Estimated by a model fitted to DFT

{"formula": "film of Co (10-11) (P63/mmc) on PbS (100) (Fm-3m)", "xc": "surrogate r2SCAN+rVV10", "remark": "this method failed a lab check: work of separation", "work of separation [J/m²]": 1.84}
{"formula": "film of MoP (0001) (P-6m2) on CaS (100) (Fm-3m)", "xc": "surrogate r2SCAN+rVV10", "remark": "this method failed a lab check: work of separation", "work of separation [J/m²]": 1.49}
{"formula": "Pm-3m LaZn(100) on P63/mmc BaAgP(0001)", "xc": "surrogate r2SCAN+rVV10", "remark": "this method failed a lab check: work of separation", "work of separation [J/m²]": 0.82}
{"formula": "film of AuSn4 (001) (Ccce) on Ti2Se (010) (Pnnm)", "xc": "surrogate r2SCAN+rVV10", "work of separation [J/m²]": 2.02}
{"formula": "film of MgO (100) (Fm-3m) on FeF2 (001) (P42/mnm)", "xc": "surrogate r2SCAN+rVV10", "work of separation [J/m²]": 1.25}
{"formula": "film of Sb2Te (0001) (P-3m1) on Ni2Ge (100) (Pnma)", "xc": "surrogate r2SCAN+rVV10", "work of separation [J/m²]": 1.24}
{"formula": "film of TiGe2 (001) (Fddd) on Ga2O3 (0001) (R-3c)", "xc": "surrogate r2SCAN+rVV10", "remark": "this method failed a lab check: work of separation", "work of separation [J/m²]": 1.55}
{"formula": "Sn (100)–Ta2O5 (111) interface", "xc": "surrogate r2SCAN+rVV10", "remark": "this method failed a lab check: a work of adhesion's change between two substrates", "work of separation [J/m²]": 0.46}
{"formula": "film of Nb3Te (111) (Pm-3n) on ZrO2 (101) (P42/nmc)", "xc": "surrogate r2SCAN+rVV10", "remark": "this method failed a lab check: work of separation", "work of separation [J/m²]": 1.82}
{"formula": "Fm-3m Ir(100) on Pm-3m SrTiO3(110)", "xc": "surrogate r2SCAN+rVV10", "remark": "this method failed a lab check: work of separation", "work of separation [J/m²]": 1.66}
{"formula": "Pm-3n Nb3Pt(110) on Fm-3m GeTe(110)", "xc": "surrogate r2SCAN+rVV10", "remark": "this method failed a lab check: work of separation", "work of separation [J/m²]": 3.01}
{"formula": "film of La2O2Se (01-11) (P-3m1) on BaCu2O2 (001) (I41/amd)", "xc": "surrogate r2SCAN+rVV10", "work of separation [J/m²]": 1.15}
{"formula": "film of NdGa2 (0001) (P6/mmm) on MoN (11-20) (P63mc)", "xc": "surrogate r2SCAN+rVV10", "work of separation [J/m²]": 3.25}
{"formula": "film of TaN (10-11) (P-6m2) on SbI3 (10-11) (R-3)", "xc": "surrogate r2SCAN+rVV10", "remark": "this method failed a lab check: work of separation", "work of separation [J/m²]": 2.4}
{"formula": "film of SrNbO3 (010) (Pnma) on FePt (001) (P4/mmm)", "xc": "surrogate r2SCAN+rVV10", "work of separation [J/m²]": 3.03}
{"formula": "film of AgYTe2 (001) (P-421m) on NaInS2 (10-11) (R-3m)", "xc": "surrogate r2SCAN+rVV10", "work of separation [J/m²]": 0.44}
{"formula": "film of Mo2N (001) (I41/amd) on TiO2 (100) (P42/mnm)", "xc": "surrogate r2SCAN+rVV10", "remark": "this method failed a lab check: work of separation", "work of separation [J/m²]": 1.8}
{"formula": "Cmcm TiSi2(001) on Fm-3m Ag(100)", "xc": "surrogate r2SCAN+rVV10", "work of separation [J/m²]": 2.14}
{"formula": "Pm-3n Nb3Au(100) on I4/mmm TiGa3(112)", "xc": "surrogate r2SCAN+rVV10", "work of separation [J/m²]": 3.49}
{"formula": "Al3Sc (111)–PtSi (011) interface", "xc": "surrogate r2SCAN+rVV10", "remark": "this method has passed no lab check, and failed one on pairs that react", "work of separation [J/m²]": 2.53}
{"formula": "film of CoGe2 (111) (Cmce) on Sn (100) (I41/amd)", "xc": "surrogate r2SCAN+rVV10", "work of separation [J/m²]": 1.38}
{"formula": "film of TiB (001) (Pnma) on HoRh (100) (Pm-3m)", "xc": "surrogate r2SCAN+rVV10", "work of separation [J/m²]": 4.83}
{"formula": "Fm-3m NiSi2(110) on Pa-3 MgSe2(110)", "xc": "surrogate r2SCAN+rVV10", "remark": "this method failed a lab check: work of separation", "work of separation [J/m²]": 0.78}
{"formula": "film of YNi2 (100) (Fd-3m) on YMg (100) (Pm-3m)", "xc": "surrogate r2SCAN+rVV10", "work of separation [J/m²]": 2.61}
{"formula": "I4/mcm Co2B(211) on R-3m Bi(01-12)", "xc": "surrogate r2SCAN+rVV10", "work of separation [J/m²]": 2.25}
{"formula": "film of TbPO4 (100) (I41/amd) on NaHoS2 (0001) (R-3m)", "xc": "surrogate r2SCAN+rVV10", "work of separation [J/m²]": 0.46}
{"formula": "film of K2SnCl6 (110) (Fm-3m) on Ca2SiO4 (100) (Pnma)", "xc": "surrogate r2SCAN+rVV10", "work of separation [J/m²]": 0.55}
{"formula": "film of CaSnO3 (01-12) (R-3) on K3Bi (10-10) (P63/mmc)", "xc": "surrogate r2SCAN+rVV10", "work of separation [J/m²]": 0.6}
{"formula": "film of PrPt2 (100) (Fd-3m) on Cu3NbSe4 (100) (P-43m)", "xc": "surrogate r2SCAN+rVV10", "remark": "this method failed a lab check: work of separation", "work of separation [J/m²]": 1.79}
{"formula": "film of La (100) (Fm-3m) on NaF (100) (Fm-3m)", "xc": "surrogate r2SCAN+rVV10", "remark": "this method failed a lab check: work of separation", "work of separation [J/m²]": 0.47}
{"formula": "film of ThTe (111) (Pm-3m) on Ca4As2O (001) (I4/mmm)", "xc": "surrogate r2SCAN+rVV10", "remark": "this method failed a lab check: work of separation", "work of separation [J/m²]": 1.21}
{"formula": "Pm-3n Mo3Ge(100) on R-3m NaScO2(10-14)", "xc": "surrogate r2SCAN+rVV10", "remark": "this method failed a lab check: work of separation", "work of separation [J/m²]": 1.21}